{"formula": "Y5GeBi4", "sg": "I4/m", "xc": "ML-r2SCAN+rVV10", "figure of merit ρ0λ [×10⁻¹⁶ Ω m²]": 36.0}
{"formula": "RbLa5Se6", "sg": "C2/m", "xc": "ML-r2SCAN+rVV10", "figure of merit ρ0λ [×10⁻¹⁶ Ω m²]": 23.0}
{"formula": "Nb5Cu10GeAsN4", "sg": "C2/m", "xc": "ML-r2SCAN", "figure of merit ρ0λ [×10⁻¹⁶ Ω m²]": 22.8}
{"formula": "Ca2Ti7", "sg": "P-31m", "xc": "ML-r2SCAN", "figure of merit ρ0λ [×10⁻¹⁶ Ω m²]": 32.8}
{"formula": "Ca2Mg4Al2Fe7Ge3", "sg": "P-4m2", "xc": "ML-r2SCAN", "figure of merit ρ0λ [×10⁻¹⁶ Ω m²]": 36.9}
{"formula": "Sc4V2Ga3N3", "sg": "C2/c", "xc": "ML-r2SCAN", "figure of merit ρ0λ [×10⁻¹⁶ Ω m²]": 34.0}
{"formula": "PdIn2", "sg": "I4/mcm", "xc": "ML-r2SCAN", "figure of merit ρ0λ [×10⁻¹⁶ Ω m²]": 11.6}
{"formula": "Ba2Sr7Mg2Ag9Pd", "sg": "Immm", "xc": "ML-r2SCAN", "figure of merit ρ0λ [×10⁻¹⁶ Ω m²]": 23.8}
{"formula": "Sr3MnCu7As2Au4", "sg": "Immm", "xc": "ML-r2SCAN", "figure of merit ρ0λ [×10⁻¹⁶ Ω m²]": 28.9}
{"formula": "La6Pd2Sc", "sg": "Immm", "xc": "ML-r2SCAN", "figure of merit ρ0λ [×10⁻¹⁶ Ω m²]": 30.7}
{"formula": "Sr3SiGa3Ge2", "sg": "P-62m", "xc": "ML-r2SCAN", "figure of merit ρ0λ [×10⁻¹⁶ Ω m²]": 25.7}
{"formula": "BaCa4F12", "sg": "Im-3m", "xc": "ML-r2SCAN", "figure of merit ρ0λ [×10⁻¹⁶ Ω m²]": 59.4}
{"formula": "BaHfCuAs3", "sg": "Cmcm", "xc": "ML-r2SCAN", "figure of merit ρ0λ [×10⁻¹⁶ Ω m²]": 65}
{"formula": "Mg2VSn5O13", "sg": "P4/mmm", "xc": "ML-r2SCAN+U", "figure of merit ρ0λ [×10⁻¹⁶ Ω m²]": 200}
{"formula": "Hf2RuRh", "sg": "Fm-3m", "xc": "ML-r2SCAN", "figure of merit ρ0λ [×10⁻¹⁶ Ω m²]": 9.4}
{"formula": "RhGa2Ni", "sg": "Cmcm", "xc": "ML-r2SCAN", "figure of merit ρ0λ [×10⁻¹⁶ Ω m²]": 12.3}
{"formula": "Mn2Cu2Ge3", "sg": "Cmmm", "xc": "ML-r2SCAN", "figure of merit ρ0λ [×10⁻¹⁶ Ω m²]": 18.4}
{"formula": "La2Ag", "sg": "P4/mmm", "xc": "ML-r2SCAN", "figure of merit ρ0λ [×10⁻¹⁶ Ω m²]": 14.8}
{"formula": "NdZn2Ge2", "sg": "I4/mmm", "xc": "ML-r2SCAN", "figure of merit ρ0λ [×10⁻¹⁶ Ω m²]": 14.0}
{"formula": "TaNb6Ti3", "sg": "P21/m", "xc": "ML-r2SCAN", "figure of merit ρ0λ [×10⁻¹⁶ Ω m²]": 11.9}
{"formula": "Sr2HfAu3Ge4", "sg": "P-4m2", "xc": "ML-r2SCAN", "figure of merit ρ0λ [×10⁻¹⁶ Ω m²]": 27.2}
{"formula": "TiNi5Au7", "sg": "C2/m", "xc": "ML-r2SCAN", "figure of merit ρ0λ [×10⁻¹⁶ Ω m²]": 16.8}
{"formula": "FeRhZn", "sg": "Cmcm", "xc": "ML-r2SCAN", "figure of merit ρ0λ [×10⁻¹⁶ Ω m²]": 14.1}
{"formula": "SrPdGa", "sg": "Pbcm", "xc": "ML-r2SCAN", "figure of merit ρ0λ [×10⁻¹⁶ Ω m²]": 26.0}
{"formula": "MnBe3", "sg": "P63/mmc", "xc": "ML-r2SCAN", "figure of merit ρ0λ [×10⁻¹⁶ Ω m²]": 15.1}
{"formula": "Ca3Sn4Al4", "sg": "Immm", "xc": "ML-r2SCAN", "figure of merit ρ0λ [×10⁻¹⁶ Ω m²]": 28.2}
{"formula": "Y3SbTe2", "sg": "Immm", "xc": "ML-r2SCAN+rVV10", "figure of merit ρ0λ [×10⁻¹⁶ Ω m²]": 16.9}
{"formula": "Ba2RhPdSb4", "sg": "Amm2", "xc": "ML-r2SCAN+rVV10", "figure of merit ρ0λ [×10⁻¹⁶ Ω m²]": 25.6}
{"formula": "SrFeC", "sg": "P21/c", "xc": "ML-r2SCAN", "figure of merit ρ0λ [×10⁻¹⁶ Ω m²]": 68}
{"formula": "Ba3Ga2Al3", "sg": "P63/mmc", "xc": "ML-r2SCAN", "figure of merit ρ0λ [×10⁻¹⁶ Ω m²]": 32.8}
{"formula": "RuNi3In4", "sg": "P4/mmm", "xc": "ML-r2SCAN", "figure of merit ρ0λ [×10⁻¹⁶ Ω m²]": 13.4}
{"formula": "Sr8Pd2P", "sg": "C2/m", "xc": "ML-r2SCAN+rVV10", "figure of merit ρ0λ [×10⁻¹⁶ Ω m²]": 45.6}